Learned estimates of DFT results for known or invented materials (not calculations)

ML-r²SCAN+U, with HSE06's ε∞ predicts that AlVO3 (P-1) has an ε_s of 13.
ML-r²SCAN+U+rVV10 and HSE06 gives TcCl3 (technetium trichloride) (P-31c) an ε_s of 6.2.
ML-r²SCAN+U and HSE06 gives Sc2GeSe4 (R-3m) an ε_s of 47.
ML-r2SCAN predicts that TaBa5N5 (Pbcm) has an ε_s of 23.
ML-HSE06 predicts that AgFeO2 (silver ferrite) (P6_3/mmc) has an ε_s of 14.
ML-r²SCAN+rVV10 predicts that Mg3PrO5H2F (P2_1/m) has an ε_s of 11.
ML-r2SCAN gives La2InVO7 (Pnma) an ε_s of 24.
ML-r2SCAN predicts that Hg3Sn3Mg3Te8S4 (Imma) has an ε_s of 19.
ML-r²SCAN+U, with HSE06's ε∞ predicts that VPbO3 (R3c) has an ε_s of 42.
ML-r²SCAN+rVV10 and HSE06 gives ScRbS2 (R-3m) an ε_s of 12.
ML-r2SCAN gives MgGeP2O8 (P31m) an ε_s of 7.
ML-r²SCAN+U and HSE06 predicts that Na7Ca2LaTa2O12 (Pc) has an ε_s of 16.